Estimates for ideal, clean interfaces

{"formula": "Cu₃Au(100)/Ti₂GaN(0001)", "xc": "ML-r²SCAN+rVV10", "work of separation per unit area [J/m2]": 4.56}